{"formula": "O3VZr(1 0 2) slab", "sg": "Pnma", "case": "from the bulk band edges", "xc": "ML-HSE06", "ionization potential [eV]": 3.8}
{"formula": "Ca8Ge15HgO40(1 -2 1) slab", "sg": "P1", "case": "from the bulk band edges", "xc": "ML-HSE06", "ionization potential [eV]": 7.5}
{"formula": "BaCF", "sg": "C2/m", "case": "(20-1) surface, from the bulk band edges", "xc": "ML-r2SCAN", "ionization potential [eV]": 5.2}
{"formula": "LiCuCO3", "sg": "P21/c", "case": "(011) surface, from the bulk band edges", "xc": "ML-r2SCAN", "ionization potential [eV]": 4.4}
{"formula": "AsBa2MgSb(0 1 0) slab", "sg": "Cmc2_1", "case": "from the bulk band edges", "xc": "ML-HSE06", "ionization potential [eV]": 2.9}
{"formula": "Ba3MnS5", "sg": "I4/mcm", "case": "(001) surface, from the bulk band edges", "xc": "ML-HSE06", "ionization potential [eV]": 4.5}
{"formula": "CaO2", "sg": "P42/mnm", "case": "(211) surface, from the bulk band edges", "xc": "ML-r2SCAN", "ionization potential [eV]": 4.9}
{"formula": "zinc selenite (ZnSeO3)", "sg": "P-1", "case": "(0 1 0) slab, from the bulk band edges", "xc": "ML-r2SCAN", "ionization potential [eV]": 7.1}
{"formula": "HfRa2S4(1 0 0) slab", "sg": "Ama2", "case": "from the bulk band edges", "xc": "ML-r2SCAN+rVV10", "ionization potential [eV]": 4.8}
{"formula": "Ac4GaN5(0 4 1) slab", "sg": "Cmc2_1", "case": "from the bulk band edges", "xc": "ML-HSE06", "ionization potential [eV]": 2.8}
{"formula": "I18Nb6Rb2V(01-12) slab", "sg": "R-3", "case": "from the bulk band edges", "xc": "ML-r2SCAN+U", "ionization potential [eV]": 4.8}
{"formula": "AgNbRb2S4(1 0 0) slab", "sg": "Fddd", "case": "from the bulk band edges", "xc": "ML-HSE06", "ionization potential [eV]": 5.6}
{"formula": "Cu3W2O9", "sg": "P-1", "case": "(121) surface, from the bulk band edges", "xc": "ML-r2SCAN", "ionization potential [eV]": 7.1}
{"formula": "Ba2CoCu2O2S2(1 0 5) slab", "sg": "I4/mmm", "case": "from the bulk band edges", "xc": "ML-HSE06", "ionization potential [eV]": 4.3}
{"formula": "CuKO(1 1 0) slab", "sg": "I4/mmm", "case": "from the bulk band edges", "xc": "ML-HSE06", "ionization potential [eV]": 3.5}
{"formula": "AgAuO6Ra4(1 1 0) slab", "sg": "Cmcm", "case": "from the bulk band edges", "xc": "ML-HSE06", "ionization potential [eV]": 3.7}
{"formula": "CaLaAgSe3", "sg": "Cmcm", "case": "(001) surface, from the bulk band edges", "xc": "ML-r2SCAN+rVV10", "ionization potential [eV]": 5.4}
{"formula": "fluorite-type germania(3 3 1) slab", "case": "from the bulk band edges", "xc": "ML-r2SCAN", "ionization potential [eV]": 8.3}
{"formula": "BYNO (Ba2YNbO6)", "sg": "C2/m", "case": "(1 1 -2) slab, from the bulk band edges", "xc": "ML-r2SCAN", "ionization potential [eV]": 6.0}
{"formula": "CsAg3Te2", "sg": "C2/m", "case": "(001) surface, from the bulk band edges", "xc": "ML-HSE06", "ionization potential [eV]": 2.7}
{"formula": "MgMo2S5(1 1 0) slab", "sg": "Cmcm", "case": "from the bulk band edges", "xc": "ML-r2SCAN+U", "ionization potential [eV]": 5.4}
{"formula": "Ba2F6ORu(1 1 1) slab", "sg": "Cc", "case": "from the bulk band edges", "xc": "ML-r2SCAN", "ionization potential [eV]": 5.3}
{"formula": "O3SeZr2(1 0 0) slab", "sg": "C2/m", "case": "from the bulk band edges", "xc": "ML-r2SCAN+rVV10", "ionization potential [eV]": 6.2}
{"formula": "C14H21N3OS(-1 1 2) slab", "sg": "P-1", "case": "from the bulk band edges", "xc": "ML-HSE06", "ionization potential [eV]": 5.8}